{"formula": "C9H5N3", "sg": "P21/c", "xc": "ML-r²SCAN and r²SCAN+rVV10", "static dielectric constant κ": 4.09}
{"formula": "Rh₄SnCo₂GaZn₂Mn₆", "sg": "Cmmm", "xc": "ML-r2SCAN meta-GGA", "Drude plasma frequency [eV]": 3.09}
{"formula": "NdLuO₃", "sg": "R3̄c", "xc": "ML-r²SCAN, quasi-harmonic to first order", "αV/3 at 300 K (r2SCAN) [10⁻⁶/K]": 7.1}
{"formula": "amorphous SiO2/HfO2 with an oxide layer of 75% Y and 25% Mg", "xc": "ML-r2SCAN meta-GGA", "remark": "a learned potential made the glass; this method failed a lab check; the HfO2 is largely crystalline", "Vt shift [V]": -0.390}
{"formula": "Sn (100)/Ti-terminated orthorhombic perovskite-structured CaTiO₃ (010) interface", "xc": "ML-r²SCAN+rVV10 with HSE06 band edges", "n-type SBH [eV]": 0.35}
{"formula": "K₂Ge₂O₃", "sg": "I2₁3", "xc": "ML-r2SCAN meta-GGA", "r2SCAN electronic dielectric constant": 3.99}
{"formula": "ReScCs₂N₄", "sg": "Pmn2₁", "xc": "ML-r2SCAN meta-GGA", "predicted bandgap energy [eV]": 2.43}
{"formula": "amorphous Si76Ta14Ca10 oxide", "xc": "ML-r²SCAN with HSE06's shift", "remark": "a learned potential made the glass; this method failed a lab check", "predicted Tauc band gap [eV]": 5.51}
{"formula": "Sn₂Rh₃Ac", "sg": "P6/mmm", "xc": "ML-r²SCAN, quasi-harmonic to first order", "αV/3 at 300 K (r2SCAN) [10⁻⁶/K]": 10.1}
{"formula": "amorphous Co53C19Fe12Ta16", "xc": "ML-r2SCAN meta-GGA", "remark": "a learned potential made the glass", "mass density [g/cm3]": 10.40}
{"formula": "Ba8ZrGe7O24", "sg": "I4mm", "case": "O migration by the vacancy mechanism, charge: -2, path: the easiest", "xc": "ML-HSE06 on a learned potential's paths", "migration energy ΔEm [eV]": 0.79}
{"formula": "interface of β-Al₁.₂₅In₀.₂₅Ga₀.₅O₃ with β-Al₀.₅Ga₁.₅O₃ grown on β-In₀.₂₅Ga₁.₇₅O₃(010)", "xc": "an ML model of a dielectric-dependent hybrid + spin-orbit coupling", "remark": "this method failed a lab check", "conduction band offset (β-Al₀.₅Ga₁.₅O₃ relative to β-Al₁.₂₅In₀.₂₅Ga₀.₅O₃) [eV]": -0.29}
{"formula": "monolayer SnSe2 on Pb(111)", "xc": "ML-r²SCAN+rVV10 with HSE06 band edges", "remark": "this method failed a lab check", "n-type SBH [eV]": 0.05}
{"formula": "K5InBr6", "sg": "C2/m", "xc": "ML-r²SCAN+rVV10", "E_f [eV atom⁻¹]": -1.76}
{"formula": "amorphous Dy₂Si₂O₇/Ge insulator-semiconductor interface", "xc": "ML-r²SCAN with hybrid band edges", "remark": "a learned potential made the glass; this method failed a lab check; 4f levels left out", "CBO (Dy₂Si₂O₇ minus Ge) [eV]": 3.42}
{"formula": "AlMg₄KSe₆", "sg": "P3m1", "xc": "ML-r²SCAN+rVV10", "bulk modulus B [GPa]": 40.4}